ML estimates for possibly hypothetical materials.

Within ML-DFT (r2SCAN), the (010) Ca3IrO5 surface (space group C2/c) (from the bulk band edges) is found to have a VBM depth below vacuum of 3.14 eV.
Within ML-DFT (r2SCAN), the (112) Sc3SiN4F surface (space group Pnma) (from the bulk band edges) is found to have a VBM depth below vacuum of 4.84 eV.
Within ML-hybrid DFT (HSE06), the (10-12) surface of Ca2CdO3 (space group P-3m1) (from the bulk band edges) is found to have a VBM depth below vacuum of 5.36 eV.
Within ML-hybrid DFT (HSE06), the (103) Fr7NaPb4S8 surface (space group Immm) (from the bulk band edges) is found to have a VBM depth below vacuum of 3.54 eV.
the (10-10) Y2Si3O9 surface (space group P63/m) (from the bulk band edges) was studied in ML-DFT (r2SCAN), where its VBM depth below vacuum equals 7.53 eV.
Within ML-r2SCAN+rVV10, the (001) RbCdCl3 surface (space group Pnma) (from the bulk band edges) is found to have a VBM depth below vacuum of 7.58 eV.
The (10-1) surface of SrSn4Se6 (space group P1) (from the bulk band edges) was studied in ML-hybrid DFT (HSE06), where its VBM depth below vacuum equals 4.84 eV.
the (010) Co3Fe4V6O24 surface (space group P-1) (from the bulk band edges) was studied in ML-r2SCAN+U, where its VBM depth below vacuum equals 6.99 eV.